Machine-learning estimates (not first-principles results).

In0.375Al0.4375Ga0.1875As/AlAsSb (Sb content 87.5%), coherently strained to (001)-oriented InP / ML-HSE06 + SOC / estimated energy gap of the second layer 1.17 eV
germanium/CdMgSe (Cd content 6.25%), coherently strained to (001)-oriented ZnSe / ML-HSE06 + SOC / estimated energy gap of the second layer 3.15 eV
InAlAs (In content 18.75%)/aluminum arsenide, coherently strained to (001)-oriented InAs / ML-HSE06 + SOC / estimated energy gap of the second layer 1.12 eV
GaN/Mg0.125Cd0.0625Zn0.8125O on GaN(10−10) / ML-HSE06 + SOC / estimated energy gap of the second layer 2.68 eV
InAlSb (In content 62.5%)/InAlAs (In content 87.5%), coherently strained to (001)-oriented GaSb / ML-HSE06 + SOC / estimated energy gap of the second layer 0.447 eV
In0.5Ga0.5As/Al0.125Ga0.875As on GaAs0.25P0.75(110) / ML-HSE06 + SOC / estimated energy gap of the second layer 1.39 eV
AlAs/In0.125Ga0.875As0.875P0.125 on In0.125Al0.875As(001) / ML-HSE06 + SOC / estimated energy gap of the second layer 1.12 eV
In0.8125Ga0.1875As/In0.5Al0.5As0.75P0.25 on GaAs(001) / ML-HSE06 + SOC / estimated energy gap of the second layer 1.72 eV